triclinic C$_8$H$_{14}$Cl$_4$O$_5$Sn$_2$ (P$\bar{1}$, triclinic), temp. 300 K by ML-r2SCAN → lattice thermal conductivity κ$_l$ in the absence of isotopic disorder 0.85 W/mK
Na (110) coating on SnO$_2$ (101) (rutile type) by ML-r2SCAN+rVV10 with HSE06 band edges → Schottky barrier height for electrons -0.51 eV
NaZnAsO4 (P21/c), interstitial Zn by ML-r2SCAN with HSE06 band edges (remark: further charges may be stable) → (+1/0) level relative to the valence band maximum 3.19 eV
monoclinic ScYO$_2$(O$_2$) (Cm, monoclinic) by ML-r2SCAN0 → enthalpy of formation -3.23 eV atom⁻¹
orthorhombic zinc manganese oxide Zn$_6$MnO$_8$ (Cmcm, orthorhombic) by ML-HSE06 → enthalpy of formation -1.49 eV atom⁻¹
hexagonal rhodium gadolinium oxide RhGdO$_3$ (P6$_3$/m, hexagonal) by ML-r2SCAN, quasi-harmonic to first order → average linear CTE at room temperature (r2SCAN) 5.8 10⁻⁶/K
cubic CdS (110) on an orthorhombic PtO$_2$ (010) substrate by ML-r2SCAN+rVV10 (remark: this method failed a lab check) → ideal work of separation 1.42 J m-2
monolayer SnSe on Pt(111) by ML-r2SCAN+rVV10 with HSE06 band edges (remark: this method failed a lab check) → Schottky barrier height for electrons 0.87 eV
monoclinic Ba$_2$P$_2$Se$_6$ (P2$_1$/c, monoclinic), Se vacancy defect by ML-r2SCAN+rVV10 with HSE06 band edges (remark: further charges may be stable) → (+1/0) level relative to the valence band maximum 0.30 eV
PbHfO$_3$/LaGaO$_3$ heterostructure, strained to SrTiO$_3$ (001) by an ML model of a dielectric-dependent hybrid + SOC (remark: this method failed a lab check) → valence band lineup (PbHfO$_3$ measured from LaGaO$_3$) 1.00 eV
monoclinic Ca$_3$CAg$_3$ (C2/m, monoclinic) by ML-r2SCAN → ω$_p$ 3.18 eV
a-Sc–Si–O–N (25.7 at.% Sc, 15.1 at.% Si, 40.3 at.% O and 19 at.% N) by ML-r2SCAN (remark: a learned potential made the glass) → formation energy -2.72 eV atom⁻¹